Approximate values: calculated results with some random noise added.

Approximate r²SCAN+rVV10 with HSE06 band edges barrier height for holes going from CdZnTe₂ to SrTiO₃ for the CdZnTe₂(100) [zincblende (110)]/SrTiO₃(110) heterojunction: 2.1 eV.
Going by approximate DFT (r2SCAN), the total energy with the impurity replacing Ge in the first atomic layer of Ge minus that with it at the main interface site for the Ge/Si(110) heterostructure with an interfacial Ge or Si atom replaced by Zn (areal density 1.59 × 10¹⁴ cm⁻²) should be about 0.2 eV.
Question: For the Li interstitial at the interface between Si₀.₅Ge₀.₅ and the Si(110) substrate (areal density 1.19 × 10¹⁴ cm⁻²) (remark: the alloy is an ordered stand-in), what is the energy change on moving the impurity from bulk silicon to the interface in approximate DFT (r2SCAN)? Answer: about -0.13 eV.
Method: approximate hybrid DFT (HSE06); property: association energy for neutral defects (energy released on pairing); structure: the carbon–vacancy complex (C_S–V_W) in 2H-WS₂; value: about 1.76 eV.
Estimated energy to transfer the dopant from the Al₀.₅Ga₀.₅As interior to the interface for Zn in place of Al or Ga at the interface of Al0.5Ga0.5As on GaAs(001) (1.56×10¹⁴ per cm²) (approximate hybrid DFT (HSE06)): -0.04 eV.
Approximate hybrid DFT (HSE06) | Ga on Zr's site next to Si on Zr's site in monoclinic ZrO2 (P21/c) | association energy for neutral defects (energy released on pairing) | about 0.64 eV
For Sn_Si at the a-Ti₀.₅₀(Si,Ge)0.50/Si₀.₅Ge₀.₅ contact (sample 13, plane 3, site 1, neighbours: 1 Ge, 3 Si), the ΔE_seg (bulk reference) at the approximate r²SCAN (Ansatz, on VASP's structure, k points: 4, spin orbit: False) level of theory is 0.11 eV.
We consider Laᵢ migration in monoclinic ZrO₂ (P2₁/c, triply positive), for which the approximate DFT (r2SCAN) upper limit of the migration energy for three-dimensional diffusion is about 2.37 eV.
Method: approximate hybrid DFT (HSE06); property: association energy for neutral defects (energy released on pairing); structure: the vacancy–hydrogen complex (V_O–Hᵢ) in cubic Y₂O₃ (remark: the atom fills the vacancy); value: 2.9 eV.
Q: What is the approximate DFT (r2SCAN) energy to transfer the dopant from the GaAs interior to the interface for Cu_i at the Al₀.₅Ga₀.₅As/GaAs(001) heterointerface (areal density 1.56 × 10¹⁴ cm⁻²)? A: -0.3 eV.
